olivine-type NaTmGeO4 (evaluated at temperature T = 300 K) was studied in ML-r2SCAN, where its lattice thermal conductivity equals 5.1 W m-1 K-1.
NdSmGa2O6 [P21/m] was studied in ML-r2SCAN, where its vibrational free energy F_vib at T = 100 K equals 60.2 meV/atom.